Formula	Theory	Remark	Density [g/cm³]
amorphous Fe60Te40 oxide	ML-r2SCAN+rVV10	a learned potential made the glass	5.24
amorphous Ga55Ge45 oxide	ML-r2SCAN+rVV10	a learned potential made the glass	4.69
amorphous Hf0.45W0.3Ge0.17Ti0.08O2.3	ML-r2SCAN+rVV10	a learned potential made the glass	6.58
amorphous Sc0.45Bi0.4Zr0.15O1.58	ML-r2SCAN+rVV10	a learned potential made the glass	6.40
amorphous Si20Ge7Se59Te14	ML-r2SCAN+rVV10	a learned potential made the glass	3.85
amorphous Si62Ta38 oxynitride with 10% N	ML-r2SCAN+rVV10	a learned potential made the glass	4.52
amorphous Sr0.63La0.37O1.19	ML-r2SCAN+rVV10	a learned potential made the glass	5.02
amorphous lanthanum hafnium oxynitride (Hf/(La+Hf) = 0.42, N/(N+O) = 0.42)	ML-r2SCAN+rVV10	a learned potential made the glass	7.51